1. Zn<sub>6</sub>CuW<sub>5</sub> (Immm): ML-r²SCAN energy of formation 0.13 eV per atom